Machine-learning estimates for real and hypothetical materials.

ML-r2SCAN shifted to the HSE06 gap+SOC run on Ga₂SiBi₂S₅O₆ (Pbcn, No. 60) finished: limiting efficiency of a 0.5-micrometre-thick solar cell based on the direct absorption spectrum = 12.7 %
ML-r2SCAN shifted to the HSE06 gap run on GeBaF6 (R-3) finished: limiting efficiency of a 0.5-micrometre-thick solar cell based on the direct absorption spectrum = 0.0 %
ML-r2SCAN shifted to the HSE06 gap run on BaGa₂P₄O₁₄ (P1̄, No. 2) finished: limiting efficiency of a 0.5-micrometre-thick solar cell based on the direct absorption spectrum = 0.0 %
ML-r2SCAN shifted to the HSE06 gap run on Ti₅Hg₄Ge₄O₂₂ (C2/m, No. 12) finished: limiting efficiency of a 0.5-micrometre-thick solar cell based on the direct absorption spectrum = 0.5 %
ML-r2SCAN shifted to the HSE06 gap run on Tc₆NpMgRa₁₁O₂₇ (Fm3̄m, No. 225) finished: limiting efficiency of a 0.5-micrometre-thick solar cell based on the direct absorption spectrum = 8.9 %
ML-r2SCAN+rVV10 shifted to the HSE06 gap run on Cs2SiB4S9 (C2) finished: limiting efficiency of a 0.5-micrometre-thick solar cell based on the direct absorption spectrum = 0.1 %
ML-r2SCAN shifted to the HSE06 gap run on KHCl₂ (I4/mcm, No. 140) finished: limiting efficiency of a 0.5-micrometre-thick solar cell based on the direct absorption spectrum = 0.0 %
ML-r2SCAN+U shifted to the HSE06 gap run on CaCoAgMo2F14 (Cc) finished: limiting efficiency of a 0.5-micrometre-thick solar cell based on the direct absorption spectrum = 9.3 %
ML-r2SCAN+U shifted to the HSE06 gap run on GeVCl₆ (P1̄, No. 2) finished: limiting efficiency of a 0.5-micrometre-thick solar cell based on the direct absorption spectrum = 12.0 %
ML-r2SCAN+rVV10 shifted to the HSE06 gap run on K2Sr3ThS6 (C2/m) finished: limiting efficiency of a 0.5-micrometre-thick solar cell based on the direct absorption spectrum = 0.2 %
ML-r2SCAN shifted to the HSE06 gap run on YGaS3 (Pnma) finished: limiting efficiency of a 0.5-micrometre-thick solar cell based on the direct absorption spectrum = 2.6 %
ML-r2SCAN+rVV10 shifted to the HSE06 gap run on Na4HfS4 (P-1) finished: limiting efficiency of a 0.5-micrometre-thick solar cell based on the direct absorption spectrum = 0.0 %
ML-r2SCAN+rVV10 shifted to the HSE06 gap run on KNaPtCl6 (P312) finished: limiting efficiency of a 0.5-micrometre-thick solar cell based on the direct absorption spectrum = 0.9 %
ML-r2SCAN+rVV10 shifted to the HSE06 gap run on (N2H6)(C2O2N8) (P-1) finished: limiting efficiency of a 0.5-micrometre-thick solar cell based on the direct absorption spectrum = 0.1 %
ML-r2SCAN+U shifted to the HSE06 gap run on Mn2HfWO8 (Cmmm) finished: limiting efficiency of a 0.5-micrometre-thick solar cell based on the direct absorption spectrum = 4.4 %
ML-r2SCAN+rVV10 shifted to the HSE06 gap run on ordered In₀.₅Ga₀.₅Te₀.₅Se₀.₅ (P3m1, No. 156) finished: limiting efficiency of a 0.5-micrometre-thick solar cell based on the direct absorption spectrum = 24.8 %
ML-r2SCAN shifted to the HSE06 gap run on YIrH4 (Cmcm) finished: limiting efficiency of a 0.5-micrometre-thick solar cell based on the direct absorption spectrum = 15.8 %
ML-r2SCAN+U shifted to the HSE06 gap run on SrZnMgF₆ (P3̄1c, No. 163) finished: limiting efficiency of a 0.5-micrometre-thick solar cell based on the direct absorption spectrum = 0.0 %
ML-r2SCAN shifted to the HSE06 gap run on VAlCa₃S₇ (P6₃, No. 173) finished: limiting efficiency of a 0.5-micrometre-thick solar cell based on the direct absorption spectrum = 26.9 %
ML-r2SCAN+rVV10 shifted to the HSE06 gap run on SnCrRbSe₄ (Pm, No. 6) finished: limiting efficiency of a 0.5-micrometre-thick solar cell based on the direct absorption spectrum = 18.5 %
ML-r2SCAN shifted to the HSE06 gap run on La3Cu2As2PS7 (R3m) finished: limiting efficiency of a 0.5-micrometre-thick solar cell based on the direct absorption spectrum = 16.2 %
ML-r2SCAN+rVV10 shifted to the HSE06 gap run on Au₂CuF₈ (C2/m, No. 12) finished: limiting efficiency of a 0.5-micrometre-thick solar cell based on the direct absorption spectrum = 1.3 %
ML-r2SCAN+rVV10 shifted to the HSE06 gap run on C₁₂H₁₃Br₂OV (Cc, No. 9) finished: limiting efficiency of a 0.5-micrometre-thick solar cell based on the direct absorption spectrum = 1.6 %
ML-r2SCAN+rVV10 shifted to the HSE06 gap run on Ra₃GeO₄ (P1, No. 1) finished: limiting efficiency of a 0.5-micrometre-thick solar cell based on the direct absorption spectrum = 5.7 %